compound & space group & system & method & remark & result \\
\hline
Pm (0001) contact on RuAs$_{2}$ (010) & - & - & ML-r2SCAN+rVV10 with HSE06 band edges & this method failed a lab check; 4f levels left out & n-type Schottky barrier height 0.1 eV \\
AlSb$_{0.3125}$As$_{0.6875}$/InP, (001) orientation, at the in-plane lattice constant of AlP$_{0.8125}$Sb$_{0.1875}$ & - & - & ML-HSE06 with spin–orbit coupling & this method failed a lab check & valence-band edge of the first layer above that of the second layer 0.4 eV \\
CuAu (101) in contact with rhombohedral oxyfluoride-type YOF (0001) & - & - & ML-r2SCAN+rVV10 & this method failed a lab check & work of separation 0.5 J/m² \\
V$_{7}$IrCa$_{12}$O$_{32}$ & P1, #1 & - & ML-r2SCAN meta-GGA & without LO-TO splitting & highest phonon wavenumber at q = 0 (without LO–TO splitting) 941 1/cm \\
LaCuO$_{2}$ (01$\bar{1}$2)/tetragonal ZrO$_{2}$ (100) heterostructure & - & - & ML-r2SCAN+rVV10 with HSE06 band edges & - & valence-band edge of the film above that of the substrate 1.4 eV \\
1L-SnS/Pd (110) & - & - & ML-r2SCAN+rVV10 & - & work of adhesion W$_{adh}$ for rigid separation 3.0 J/m² \\
a-Y$_{0.5}$Ga$_{0.5}$O$_{0.33}$N$_{0.78}$/GaN interface & - & - & ML-r2SCAN with hybrid band edges & a learned potential made the glass; this method failed a lab check & conduction band discontinuity (insulator relative to the semiconductor) 0.4 eV \\
AuPd$_{21}$Co$_{7}$ZnSc$_{30}$ & P2/m, #10 & (102)-oriented surface & ML-r2SCAN meta-GGA & - & workfunction 3.5 eV \\
Cu$_{5}$Pd$_{4}$Ni & P4/mmm, #123 & - & ML-r2SCAN meta-GGA & - & modulus of rigidity (G) 53 GPa \\
a-Zr$_{0.9}$In$_{0.1}$O$_{1.95}$/GaN interface & - & - & ML-r2SCAN with hybrid band edges & a learned potential made the glass; this method failed a lab check & conduction band discontinuity (insulator relative to the semiconductor) 1.0 eV \\
Ga$_{2}$Ge$_{2}$S$_{7}$ & Imm2, #44 & - & ML-r2SCAN meta-GGA & - & estimated energy gap 1.8 eV \\
Cs4K2BiAs & P-6m2 & at 300 K & ML-r2SCAN+rVV10 & - & lattice thermal conductivity κ$_{l}$ in the absence of isotopic disorder 0.4 W/m-K \\
Mg4ZnO5 & C2/m & interstitial H, in the growth that favours it most & ML-r2SCAN with HSE06 band edges & further charges may be stable & formation energy with the Fermi level at midgap 2.0 eV \\
H$_{16}$C$_{17}$O$_{2}$F & C2, #5 & - & ML-r2SCAN and r2SCAN+rVV10 & - & low-frequency dielectric constant 3.6 \\
monolayer WSi2N4 on Ti2CCl2 & - & - & ML-r2SCAN+rVV10 with HSE06 band edges & this method failed a lab check & n-type Schottky barrier height 2.0 eV \\
CuAl$_{2}$ (211) contact on In$_{2}$O$_{3}$ (110) & - & - & ML-r2SCAN+rVV10 with HSE06 band edges & this method failed a lab check & n-type Schottky barrier height -0.5 eV \\